Output of a DFT surrogate (not simulated directly).

[ML-r2SCAN+D4] O4SeSi [P2_1/m]: static dielectric constant κ = 6.2
[ML-B3LYP] Gd2HfO8U [Pmm2]: static dielectric constant κ = 23
[ML-r2SCAN+U and HSE06] Ca4MoO6 [C2/c]: static dielectric constant κ = 16
[ML-r2SCANh] Ag2S5Sb2 [P-1]: static dielectric constant κ = 29
[ML-DFT-r2SCAN] O4Sr2Ti [Pnma]: static dielectric constant κ = 9
[ML-DFT-r2SCAN] CN2Na2 [I4/mmm]: static dielectric constant κ = 5.5
[ML-DFT-r2SCAN] P2SiZn [P2/c]: static dielectric constant κ = 12
[ML-DFT-r2SCAN] Ge23MnO48 [C2]: static dielectric constant κ = 7
[ML-DFT-r2SCAN] AlO3Rb3 [C2/m]: static dielectric constant κ = 9
[ML-r2SCAN and r2SCAN+rVV10] Al5P3Se3 [Pmm2]: static dielectric constant κ = 9
[ML-DFT-r2SCAN] As2CaS6Si [Cm]: static dielectric constant κ = 9
[ML-r2SCAN and HSE06] GaTiO3F [P4/m]: static dielectric constant κ = 20
[ML-DFT-r2SCAN] BiLi2O6Sb [P2/c]: static dielectric constant κ = 13
[ML-PBE0] BeBr2 [P213]: static dielectric constant κ = 4.3
[ML-HSEsol] C7H8MnO7 [P3_221]: static dielectric constant κ = 4.7
[ML-DFT-HSE06] Sr2ErC3O5N3 [R3]: static dielectric constant κ = 11